Machine-learning estimates, not calculations

A-La2O3, Ta_La-Ni_i pair by surrogate HSE06 (remark: shallow levels aren't counted) => transition level below conduction band (+1/0) 0.99 eV